amorphous zirconium aluminum zinc oxide (Zr$_{0.5}$Al$_{0.4}$Zn$_{0.1}$O$_{1.7}$) was studied in ML-DFT-r2SCAN (remark: a learned potential made the glass), where its static relative permittivity equals 16.9.
Within ML-DFT-r2SCAN, amorphous hafnium tantalum zirconium oxide (Hf$_{0.62}$Ta$_{0.26}$Zr$_{0.12}$O$_{2.13}$) (remark: a learned potential made the glass) is found to have a static relative permittivity of 19.7.
Within ML-DFT-r2SCAN, a-Si-Ti-O (cation ratio Si:Ti = 53:47) (remark: a learned potential made the glass) is found to have a static relative permittivity of 8.8.
Within ML-DFT-r2SCAN, a-TiScSiLaON (20.9 at.% Ti, 8.4 at.% Sc, 6 at.% Si, 4.8 at.% La, 32.3 at.% O and 27.5 at.% N) (remark: a learned potential made the glass) is found to have a static relative permittivity of 26.1.
a-HfSiAlON (20.4 at.% Hf, 9.1 at.% Si, 8.3 at.% Al, 43.5 at.% O and 18.7 at.% N) was studied in ML-DFT-r2SCAN (remark: a learned potential made the glass), where its static relative permittivity equals 14.9.
Within ML-DFT-r2SCAN, a-SiZrYON (20.8 at.% Si, 12.2 at.% Zr, 6.3 at.% Y, 30.9 at.% O and 29.7 at.% N) (remark: a learned potential made the glass) is found to have a static relative permittivity of 15.1.
a-Zr-Hf-Ti-O (cation ratio Zr:Hf:Ti = 48:29:23) was studied in ML-DFT-r2SCAN (remark: a learned potential made the glass), where its static relative permittivity equals 23.3.
Within ML-DFT-r2SCAN, a-Se-S-Sn (32 at.% S and 23 at.% Sn, balance Se) (remark: a learned potential made the glass) is found to have a static relative permittivity of 10.6.
Within ML-DFT-r2SCAN, amorphous Mo50In50 oxide (remark: a learned potential made the glass) is found to have a static relative permittivity of 14.7.
a-SiAlZnYON (24.3 at.% Si, 6.6 at.% Al, 5 at.% Zn, 2.7 at.% Y, 49.1 at.% O and 12.3 at.% N) was studied in ML-DFT-r2SCAN (remark: a learned potential made the glass), where its static relative permittivity equals 7.36.
a-Ag$_{2}$Si$_{3}$ was studied in ML-DFT-r2SCAN (remark: a learned potential made the glass), where its static relative permittivity equals 18.8.
amorphous Si42P25Zr21B12 oxide was studied in ML-DFT-r2SCAN (remark: a learned potential made the glass), where its static relative permittivity equals 5.99.